Estimated by a model fitted to DFT

Task: estimate the estimated r²SCAN+rVV10 result for hexagonal Ru(10-11) deposited on C15 LuIr2(111).
Answer: interfacial work of separation 4.8 J/m^2

Task: estimate the estimated r²SCAN+rVV10 result for Fm-3m LiH(100) on R-3m KTbS2(0001).
Answer: interfacial work of separation 0.1 J/m^2

Task: estimate the estimated r²SCAN+rVV10 result for fcc Ac(111) deposited on hexagonal ZrB2(10-11).
Answer: interfacial work of separation 2.3 J/m^2

Q: What does estimated r²SCAN+rVV10 give for monoclinic LaTaO4(001) deposited on tetragonal NiF2(100)?
A: The interfacial work of separation is 1.3 J/m^2.